Estimates, from a fitted model

Columns: ML-estimated energy gap [eV]; ML-estimated thermal conductivity k [W m⁻¹ K⁻¹]
Rb3Sb1.7Bi0.3F9 | 4.62 0.65
SbS | 1.29 1.44
RbNaCrO4 | 2.68 1.68
LiAl(SiSe3)2 | 3.11 1.25
K0.75Cs0.25PrS2 [R-3m, rhombohedral] | 3.51 2.09
Cd5HgS6 | 1.89 2.51
IrSiB6 [Cmce, orthorhombic] | 1.79 21.0
KLaS1.4Se0.6 | 3.48 2.37
Rb2Ge2Te5 | 0.98 0.65
Al0.99Zn0.01Sb0.99Te0.01 | 1.66 26.7
Sc2TiCdO6 | 3.80 3.68
Cs4CdSb2Cl12 | 3.07 0.369
CdS0.9Se0.1 | 2.27 5.5
Mg3Cd0.92Hg0.08Te4 | 2.54 2.09
Sr5(Fe7S13)2 | 0.65 3.03
Cr4GaNiSe8 | 0.69 2.05
Cu2HgBaSe4 | 1.19 0.63
Hg0.1Sr0.9Te | 2.68 1.44
Lu2Se3 | 2.41 3.08
As2Ba2OSr2 | 1.21 0.91
P2C2H8AuN4F | 3.53 1.34
GaSb0.1As0.9 | 1.13 13.8
K2BaSb(SH)S3 [P-1, triclinic] | 2.74 0.73
ZnCr2Te4 | 0.61 2.21